Estimates, from a fitted model

Columns: ML-estimated modulus of compression [GPa]; ML-estimated formation enthalpy [eV per atom]; ML-estimated elastic modulus [GPa]; ML-estimated temperature of fusion [kelvins]
In4Te7 | 22, -0.39, 30.0, 909
HfFe4ReBi12P2 | 72, -0.02, 75, 823
SrKF3 | 44, -3.69, 57, 1372
HoAlS3 | 72, -1.84, 88, 1440
GdBeO3 | 160, -3.24, 197, 1978
Mn0.85Sc0.15B2 | 210, -0.44, 392, 2115
GdGa3Pb2O8 | 78, -2.18, 89, 1508
Ti2AlCl | 90, -0.90, 132, 1476
TlSiAgO3 | 55, -1.77, 56, 983
Ho2Te5S13 | 25, -0.54, 36.7, 855
PrCoC2 [P41] | 160, -0.32, 187, 1831
Se0.14Te0.86 | 20, -0.04, 40.9, 678
Cs0.83Sr0.086Fe1.634Se2 | 22, -0.81, 30.6, 1186
K2O3 | 31, -1.09, 32.1, 735
CsAlGeO4 | 46, -2.62, 67, 1519
Re4O9F8 | 18, -1.87, 33.4, 474